Surrogate-model predictions

With surrogate HSE06, we obtain for the N_O-V_Hf complex in baddeleyite-type HfO2 a binding energy (positive if they attract) (N_O(-1) + v_Hf(-2) → N_O–v_Hf(-3)) of 1.37 eV.
Calculations on As on Zr's site next to Nb on Zr's site in baddeleyite (ZrO2) with ML-predicted HSE06 yield a binding energy (positive if they attract) (As_Zr(+1) + Nb_Zr(+1) → As_Zr–Nb_Zr(+2)) of 0.11 eV.
With estimated HSE06, we obtain for Au on the C site paired with a N interstitial in 4H-SiC a binding energy at E_F = the valence band's top of 0.65 eV.
With ML-predicted HSE06, we obtain for the nearest-neighbour pair of Ti occupying one Hf site and Ca at a site normally held by Zr in Hf0.5Zr0.5O2 in hafnia's polar orthorhombic form, with Hf and Zr in alternate (001) planes a binding energy of the pair in charge state -4 of -0.54 eV.
With surrogate HSE06, we obtain for the Al_Ga-Fe_Ga pair in β-Ga2O3 (space group C2/m) a binding energy (positive if they attract) (between neutral defects) of 0 eV.
Calculations on an interstitial N atom and a single Na interstitial side by side in quartz (SiO2) (space group P3221) with ML-HSE06 yield a binding energy associated with N_i(0) + Na_i(+1) → N_i–Na_i(+1) of 0.41 eV.
Calculations on P at a site normally held by O and Sr substituting for Sn on neighbouring sites in rutile SnO2 with ML-predicted HSE06 yield an energy gain upon P_O(+1) + Sr_Sn(-2) → P_O–Sr_Sn(-1) of 1.36 eV.
With ML-HSE06, we obtain for the vanadium interstitial paired with oxygen on the nitrogen site in gallium nitride (GaN) a binding energy (positive if they attract) (O_N(+1) + vanadium_i(+1) → O_N–vanadium_i(+2)) of -0.42 eV.